A fitted model's guesses for materials that may not exist

1. amorphous Sn₀.₈₃In₀.₁₇O₁.₉₂: ML-r2SCAN+rVV10 (remark: a learned potential made the glass) Young's modulus 126 GPa
2. Ge1 Hf2 Ni6(0001) surface in P-3m1: ML-r²SCAN surface energy 1.84 J/m2
3. amorphous Si₀.₅₂Y₀.₄₈O₁.₇₆: an ML model of a learned potential density 3.78 g/cm³
4. Bi2Si2O7 in P21/c: ML-r2SCAN+rVV10 mean electron effective mass 0.85 m_e
5. ilmenite-type TiCoO₃, neutral O vacancy, O-rich: ML-r²SCAN formation energy 5.44 eV
6. iron germanium sulfide in P2₁: ML-r2SCAN+rVV10 (remark: without LO-TO splitting) highest zone-center phonon frequency 398 cm-1
7. Ge/Si₀.₅Ge₀.₅ interface (substrate: Si₀.₂₅Ge₀.₇₅(110)): ML-HSE06 with spin–orbit coupling (remark: this method failed a lab check) electron barrier from the first layer into the second -0.13 eV
8. Ca4 Mg3 O10 in Cm: ML-r²SCAN formation energy -2.45 eV/atom
9. cubic RhSi(100)/cubic HfO₂(110): ML-r2SCAN+rVV10 with HSE06 band edges (remark: this method failed a lab check) electron barrier 1.87 eV
10. Li2 S4 Si1 Sr1(100) surface in I-42m: ML-r2SCAN+rVV10 ionization energy 6.63 eV
11. Ba1 Co2 P2 S8 in R-3: ML-HSE electronic permittivity 5.93
12. Ta3Ti6Be2B11 in R32: ML-r²SCAN shear modulus 224 GPa
13. Ag3 Li1 in Pm-3m: ML-r2SCAN, quasi-harmonic to first order mean linear thermal expansion at 300 K by r2SCAN 23.5 10⁻⁶/K
14. As1 In3 Se2 in R3m: ML-HSE estimated band gap 0.80 eV
15. magnesium orthotellurate(111) surface in Ia-3: ML-r²SCAN ionization energy 6.52 eV
16. K6CoSe4 in P63mc: ML-HSE electronic permittivity 3.57